Estimates, from a fitted model

ML-estimated formation energy [eV atom⁻¹]:
Sr2Nb4Sb2O15 is -2.69
Si3Rh is -0.15
Ca₃In₂S₆ is -1.62
Ag₈Te₆Zr (F4̄3m, no. 216) is -0.31
Ba₂TbRuO₆ is -2.76
DyOF (R-3m) is -4.22
In₂SnI₁₀ is -0.55
YIO is -3.02
Si₀.₁₇Ge₀.₈₃ is -0.03
Co₃S is -0.20
YbMg is -0.14
ReH₄NbO₄ is -1.38
Be₂CdH₈Cl₂O₆ is -1.49
SnSeO₄ is -1.37
Al2(SeO4)3(H2O)9 is -1.28
Ba5Nb2O10 is -3.13
K₂TiH₆ is -0.34
KO5 is -0.50
Eu2Si2S7 is -1.47
Ho₃As₂ is -1.41
Re0.85Ca0.15O2 is -1.83
PrCrN₃ is -0.98
CoO4 is -0.48
LaGa is -0.66
CsSe2Tb is -1.99
GdCo is -0.17
kieserite-type MnH₂SeO₅ is -1.24
GeZn₂ is -0.04
Rh₄C₆₀ is 0.17
P₈O₁₅ is -2.16
AlF₄ is -3.28